Hf3Sb on amorphous HfSiO4 by ML-DFT (r2SCAN) (remark: a learned potential made the glass; this method failed a lab check) → metal gate effective work function 3.92 eV
Tb3AsIr3N2 [P4/mmm] by ML-hybrid DFT (HSE06) (remark: 4f levels left out) → predicted electronic band gap 0.00 eV
non-crystalline Y2O3-HfO2 (molar ratio 92.3:7.7) by ML-r²SCAN+rVV10 (remark: a learned potential made the glass) → ρ 5.29 g/cc
Si1−xSnx (x = 0.03125)/MgS1−xSex (x = 0.125) heterojunction, strained to Si0.25Ge0.75 (001) by ML-HSE06 + SOC (remark: this method failed a lab check) → Ec(MgS0.875Se0.125) - Ec(Si0.96875Sn0.03125) 0.80 eV
SnZn2SiSb4 [I-4] by ML-DFT (r2SCAN) → predicted electronic band gap 0.40 eV
Rh2P/CdTe (001) contact by ML-r²SCAN with HSE06 band edges (remark: this method failed a lab check) → Schottky barrier Φn 0.53 eV
Y2C on ZnS(110) by ML-DFT (r2SCAN) → energy per unit interface area -2.44 J m⁻²
InAs/In0.25Al0.625Ga0.125Sb heterojunction, strained to GaSb (001) by ML-HSE06 + SOC (remark: this method failed a lab check) → Ec(In0.25Al0.625Ga0.125Sb) - Ec(InAs) 1.39 eV
InCuHo [P-62m], (20-21) surface by ML-DFT (r2SCAN) → specific surface energy 1.29 J m⁻²
Si0.84375Ge0.15625/Si0.21875Ge0.78125 on Si0.3125Ge0.6875(001) by ML-HSE06 + SOC (remark: this method failed a lab check) → Ev(Si0.84375Ge0.15625) - Ev(Si0.21875Ge0.78125) -0.38 eV
Tc3Cu2Ho9NaO25 [C2221] by ML-DFT (r2SCAN) → effective mass of electrons 5.9 m₀
amorphous Ti38Cu18Mo25N19 by ML-DFT (r2SCAN) (remark: a learned potential made the glass; the modulus is about 15% above a fully relaxed glass's) → elastic modulus (E) 154 GPa
a-Si0.13Sb0.09Te0.78 by ML-r²SCAN+D3 (remark: a learned potential made the glass) → ΔEf 0.06 eV atom⁻¹
Fm-3m KI(110) on I-42d CuInS2(110) by ML-r²SCAN+rVV10 (remark: this method failed a lab check) → W_sep 0.35 J m⁻²
tetragonal BaTiO3 (110) covered by Sn (110) by ML-r²SCAN+rVV10 with HSE06 band edges (remark: this method failed a lab check) → Schottky barrier Φn 0.07 eV
NbCuCs2S4 [Fddd] by ML-DFT (r2SCAN) → enthalpy of formation -1.30 eV atom⁻¹
Y4Se7 [P-42m] by ML-r²SCAN+D4 → compression modulus 77 GPa
Pd2Pt3Se2 [C2/m] by ML-DFT (r2SCAN) → shear modulus 28.2 GPa
Ir2Ag2SmCs2F17 [P21/c] by ML-DFT (r2SCAN) → low-frequency dielectric constant 7.5
PtNi5Ta6 [Immm] by ML-DFT (r2SCAN) → plasma frequency ωp 5.35 eV
CaCu on amorphous HfO2 by ML-DFT (r2SCAN) (remark: a learned potential made the glass; this method failed a lab check) → metal gate effective work function 3.28 eV
Ca3WO6 (010) grown on La2Zr2O7 (110) by ML-r²SCAN+rVV10 with HSE06 band edges → Ev(Ca3WO6) - Ev(La2Zr2O7) -0.40 eV
a-In0.08As0.55Se0.37 by ML-r²SCAN+rVV10 (remark: a learned potential made the glass) → energy of formation -0.06 eV atom⁻¹
Pt3Sn (111)/MoB (110) by ML-r²SCAN+rVV10 (remark: this method failed a lab check) → W_sep 3.32 J m⁻²
LaNi2B2N [I4/mmm], B and Ni on each other's sites, charge: 0 by ML-DFT (r2SCAN) → defect formation energy E_form of a closely spaced antisite pair 2.23 eV
Rh3Ga7 [P63mc], vacancy-mediated Ga self-diffusion, path: the easiest by ML-r²SCAN on a learned potential's paths → activation energy for migration 0.44 eV
Fe0.73Hf0.1P0.17 metallic glass by ML-DFT (r2SCAN) (remark: a learned potential made the glass; the modulus is about 15% above a fully relaxed glass's) → elastic modulus (E) 143 GPa
Rh2O3 (100)/cubic TaN (100) junction by ML-r²SCAN+rVV10 (remark: this method failed a lab check) → W_sep 3.88 J m⁻²
CsRb2TlBr4 [P4/mmm], (103) surface by ML-r²SCAN+rVV10 → specific surface energy 0.22 J m⁻²
CrMg2H8 [Pmm2] by ML-DFT (r2SCAN) → predicted electronic band gap 1.83 eV
Re3Sr/ZrO2 by ML-DFT (r2SCAN) (remark: a learned potential made the glass) → work of adhesion Wad for rigid separation 2.53 J m⁻²
AlInSb2 [I-42d], (001) surface, from the bulk band edges by ML-r²SCAN+rVV10 → valence band maximum below the vacuum level 4.87 eV